Formula & Symmetry & Functional & Refractive index at 589 nm (E ⊥ c) \\
\hline
InK$_{4}$Br$_{4}$Cl & I4/m & ML-r²SCAN+rVV10 shifted to the HSE06 gap & 1.8 \\
KNaTlSb & R3m & ML-r²SCAN shifted to the HSE06 gap + spin-orbit coupling & 4.0 \\
beta-InI$_{3}$O$_{9}$ & - & ML-r²SCAN shifted to the HSE06 gap & 2.1 \\
CrZnO$_{4}$ & I4$_{1}$/a & ML-r²SCAN shifted to the HSE06 gap & 2.5 \\
Bi$_{2}$KNa$_{2}$Cl$_{9}$ & P321 & ML-r²SCAN shifted to the HSE06 gap + spin-orbit coupling & 2.0 \\
ZrLi$_{4}$Te$_{4}$ & I$\bar{4}$2m & ML-r²SCAN+rVV10 shifted to the HSE06 gap & 2.5 \\
MnRb$_{2}$I$_{4}$Cl$_{2}$ & I4/mmm & ML-r²SCAN+U+rVV10 shifted to the HSE06 gap & 1.8 \\
ScRbS$_{2}$ & R$\bar{3}$m & ML-r²SCAN+rVV10 shifted to the HSE06 gap & 2.4 \\